Q: What does ML-r2SCAN+rVV10 give for La9Sn5BiTe13As3 (#156)?
A: The bulk modulus is 45.5 GPa.

Q: What does ML-r2SCAN give for Na3Ta4Si3B3C2 (P4/mmm)?
A: The bulk modulus is 90 GPa.

Q: What does ML-r2SCAN give for Sm2ZrAu3Sb4 (#2)?
A: The bulk modulus is 88 GPa.

Task: estimate the ML-r2SCAN result for Hf3ScFeIr2Ru2 (#187).
Answer: bulk modulus 194 GPa

Q: What does ML-r2SCAN give for LaCo2Si2 (I4/mmm)?
A: The bulk modulus is 111 GPa.

Q: What does ML-r2SCAN+rVV10 give for CsSc(SeO4)2 (#147)?
A: The bulk modulus is 23.5 GPa.

Q: What does ML-r2SCAN give for CoIrGaAl (#99)?
A: The bulk modulus is 211 GPa.

Q: What does ML-r2SCAN give for Ta2MoPd (#123)?
A: The bulk modulus is 227 GPa.

Q: What does ML-r2SCAN give for La2RhIrZn6 (#166)?
A: The bulk modulus is 91 GPa.

Task: estimate the ML-r2SCAN result for Ba3Al3RuO24 (#49).
Answer: bulk modulus 45.5 GPa

Task: estimate the ML-r2SCAN result for Hf6In6N (#227).
Answer: bulk modulus 114 GPa

Q: What does ML-r2SCAN+rVV10 give for InC6O4N6H4 (#12)?
A: The bulk modulus is 22.6 GPa.

Q: What does ML-r2SCAN give for La3Sm3AlGaS12 (Pbam)?
A: The bulk modulus is 74 GPa.

Q: What does ML-r2SCAN give for Ca9Co2Pb3 (#164)?
A: The bulk modulus is 32.1 GPa.

Task: estimate the ML-r2SCAN result for Th5Ga3Ge (P63/mcm).
Answer: bulk modulus 78 GPa

Q: What does ML-r2SCAN give for BaSrMgH4Cl2 (#1)?
A: The bulk modulus is 35.0 GPa.